# Properties predicted by machine learning for real and hypothetical materials

When a (001)-oriented Cr3Bi2S2 surface (space group C2/m) is calculated with ML-RPBE, the adsorption energy of H by RPBE is 0.4 eV.
We ran ML-DFT (r2SCAN) on a (110)-oriented Nb15Co8Ge2B16 surface (space group Im-3m) and found that its surface energy is 3.1 J/m².
We ran ML-DFT (r2SCAN) on Ir at infinite dilution in body-centered cubic Mo and found that its heat of solution from its element is 0.3 eV.
When a Hf-for-Pm substitution (HfPm) in PmCl3 (space group P6_3/m) is calculated with ML-r2SCAN+rVV10 with HSE06 band edges (remark: further charges may be stable; 4f levels left out), the transition level above valence band (0/-1) is 5.2 eV.
We ran ML-DFT (r2SCAN) on a-Co0.71Hf0.17Sc0.12 (remark: a learned potential made the glass) and found that its density is 9.4 g/cm³.
When a Sr3V/a-SiO2 gate stack is calculated with ML-DFT (r2SCAN) (remark: a learned potential made the glass; this method failed a lab check), the effective work function is 2.9 eV.
We ran ML-DFT (r2SCAN) on Ga2AlIrO6 (space group P2_1/c) and found that its shear modulus is 103 GPa.
When a (0001)-oriented Hg surface (space group R-3m) is calculated with ML-r2SCAN+rVV10, the work function is 4.4 eV.
We ran ML-r2SCAN and r2SCAN+rVV10 on Rb2Cu2O3 (space group P2_1/m) and found that its electronic permittivity is 4.0.
When Ca4GeO2 (space group Cmmm) is calculated with ML-DFT (r2SCAN), the estimated band gap is 0.0 eV.
When a-Zr0.9Si0.1O2 on a Ge substrate is calculated with ML-r2SCAN with hybrid band edges (remark: a learned potential made the glass; this method failed a lab check), the electron barrier is 2.3 eV.
When La2PtO5 (space group P-1) is calculated with ML-DFT (r2SCAN), the static dielectric constant is 18.
When a (011)-oriented ErAlGe surface (space group Cmcm) is calculated with ML-DFT (r2SCAN), the work function is 3.9 eV.
We ran ML-DFT (r2SCAN) on non-crystalline In0.53Ga0.44Ge0.03Ox (remark: a learned potential made the glass) and found that its static dielectric constant is 14.
When SrInAlVO6 (space group I-4) is calculated with ML-hybrid DFT (HSE06), the formation energy is -2.6 eV per atom.
When Pr2H15C17N9 (space group Cc) is calculated with ML-r2SCAN+rVV10, the hole mass is 9 m_e.
We ran ML-r2SCAN with HSE06 band edges on an Al-for-Mg substitution (AlMg) in MgSc2O4 (space group Pnma) (remark: further charges may be stable) and found that its transition level above valence band (0/-1) is 5.1 eV.
When Cd0.125Mg0.875S/InP on AlAs(001) is calculated with ML-HSE06 + spin-orbit coupling (remark: this method failed a lab check), the electron barrier from the first layer into the second is -0.6 eV.
When Ba and Lu on each other's sites in BaLuSi4N7 (space group P63mc) (charge: 0) is calculated with ML-DFT (r2SCAN), the energy to exchange two nearby atoms is 4.9 eV.
When the Te4Co2PdSe12 homobilayer is calculated with ML-r2SCAN+rVV10 (remark: this method failed a lab check), the work of separation is 0.42 J/m².
When a neutral Hf vacancy in Hf8H15 (space group P1) (Hf-rich) is calculated with ML-DFT (r2SCAN), the formation energy is 2.0 eV.
We ran ML-r2SCAN+rVV10 with HSE06 band edges on P6/mmm HfB2(10-11) on P4/nmm BaHfN2(001), fit 2 (remark: this method failed a lab check) and found that its electron barrier is 1.7 eV.
When Zr3ClMn4 (space group P3) is calculated with ML-DFT (r2SCAN), the formation energy is -0.4 eV per atom.
We ran ML-DFT (r2SCAN) on a (100)-oriented Sr5Ir2 surface (space group C2/c) and found that its work function is 2.5 eV.
We ran ML-r2SCAN+rVV10 with HSE06 band edges on cubic HfW2(100)/trigonal SrMg2As2(10-11), coincidence cell 3 (remark: this method failed a lab check) and found that its electron barrier is 0.4 eV.
We ran ML-DFT (r2SCAN) on Fe6Al8Si3Te8 (space group P-1) and found that its plasma frequency is 0.9 eV.
When BaPt4Sb6 (space group C2/c) is calculated with ML-DFT (r2SCAN), the electron effective mass is 0.3 electron masses.
When orthorhombic TiGe2(010) deposited on orthorhombic RbO(011) is calculated with ML-r2SCAN+rVV10 (remark: this method failed a lab check), the work of separation is 0.4 J/m².
When V2Zn6MoO13 (space group Cmc2_1) is calculated with ML-DFT (r2SCAN), the static dielectric constant is 19.
When a Cu vacancy defect (VCu) in ordered CuGaTe0.5S1.5 (space group C2) is calculated with ML-r2SCAN with HSE06 band edges (remark: further charges may be stable), the transition level above valence band (0/-1) is 0.0 eV.
When a (112)-oriented BaAgCuGeS4 surface (space group I-4) is calculated with ML-r2SCAN+rVV10, the surface energy is 0.6 J/m².
We ran ML-r2SCAN with HSE06's shift on non-crystalline Zn0.69Ge0.15W0.12Sn0.04Ox (remark: a learned potential made the glass; this method failed a lab check) and found that its estimated Tauc gap is 3.4 eV.